# Approximate values from a learned model for possibly hypothetical materials (not first-principles results)

[ML-r2SCAN] BaSr2In6O12 [P-6]: average lattice thermal conductivity κL at 300 K without isotope scattering (Boltzmann transport equation, r2SCAN) = 5 W/mK
[ML-r2SCAN+rVV10 with HSE06 band edges] Ta(110)/1L-arsenene junction (remark: this method failed a lab check): electron injection barrier = 1.0 eV
[ML-r2SCAN+rVV10 with HSE06 band edges] cubic YSe(100) on a cubic C(100) substrate (remark: this method failed a lab check): electron injection barrier = 4.3 eV
[ML-r2SCAN] CaMgPO3N [Pnma], (100) slab, from the bulk band edges: E_vac − E_VBM = 4.4 eV
[ML-r2SCAN+rVV10] Fd-3m Ca2Nb2O7(110) on I-42d AgAlS2(110) (remark: this method failed a lab check): work of separation (WoS) = 0.8 J m⁻²
[ML-PBEsol] Y2Ge3C [P6/mmm]: bulk modulus K = 92 GPa
[ML-r2SCAN] ZrTe2O6 [P21/c], (10-1) surface: E_vac − E_VBM = 6.6 eV
[ML-r2SCAN] Sr2Y4Sn3Th [P-4m2]: ħω_p = 1.8 eV
[ML-RPBE] RbTcO3 [Pm-3m], (100) slab: oxygen adsorption energy calculated with the RPBE functional = 1.4 eV
[ML-HSE06] AgCuTiSe3 [C2/m], (010) slab, from the bulk band edges: E_vac − E_VBM = 5.7 eV
[ML-r2SCAN+rVV10] monolayer PtTe2 on ZrN(100): energy per unit area to separate the interface into unrelaxed slabs = 1.4 J m⁻²
[ML-r2SCAN and r2SCAN+rVV10] ScIn3S6 [I41/amd]: electronic part of the relative permittivity (εel) = 6.8
[ML-HSE06] Mg2TeSe [Cm], F on Te's site (remark: further charges may be stable): charge-state transition level (+1/0) referenced to the VBM = 2.4 eV
[ML-r2SCAN+U] Sc5TiVNiO12 [Ima2]: CBM effective mass = 14 m_0
[ML-r2SCAN+rVV10] SnGe7Si16S48 [C2] (remark: without LO-TO splitting): maximum zone-center phonon frequency (no LO-TO splitting) = 607 1/cm
[ML-HSE06] LiBaB5O9 [P21/c], antisite Li on the Ba sublattice (LiBa) (remark: further charges may be stable): charge-state transition level (0/-1) referenced to the VBM = 1.0 eV
[ML-r2SCAN+rVV10] Pd(001) on a N-terminated Ti3AlN(001) substrate (remark: this method failed a lab check): interfacial cleavage energy = 4.3 J m⁻²
[ML-HSE06 with spin–orbit coupling] ZnxCd1−xTe (x = 0.3125)/HgxCd1−xTe (x = 0.3125), strained to InSb (110) (remark: this method failed a lab check): valence-band edge of Zn0.3125Cd0.6875Te above that of Hg0.3125Cd0.6875Te = -0.1 eV
[ML-r2SCAN] Al48ZrGe11O96 [C2/m]: average lattice thermal conductivity κL at 300 K without isotope scattering (Boltzmann transport equation, r2SCAN) = 21 W/mK
[ML-r2SCAN] Ta3Cr on amorphous HfO2 (remark: a learned potential made the glass): work per unit area to separate the interface without relaxation = 3.3 J m⁻²
[ML-r2SCAN] Sr6MoRuO10 [Pnma]: estimated Eg = 0.4 eV
[ML-r2SCAN with HSE06 band edges] Fr2AgAlH6 [R-3m], interstitial Fr (remark: further charges may be stable): charge-state transition level (+1/0) referenced to the VBM = 3.3 eV
[ML-r2SCAN] La2InO [P63/mmc]: bulk resistivity at room temperature = 71 μΩ-cm
[ML-r2SCAN+rVV10 with HSE06 band edges] hexagonal Si3N4(10-10)/orthorhombic CaSO4(100) heterojunction: valence-band edge of Si3N4 above that of CaSO4 = 2.2 eV